Learned estimates of DFT results for possibly hypothetical materials (not simulated directly).

| Compound | Symmetry | Method | High-frequency dielectric constant ε∞ |
|---|---|---|---|
| Pb8Sr2Mg2Al2OsTa2Mo3O30 | Immm | ML-r²SCAN+U | 6.88 |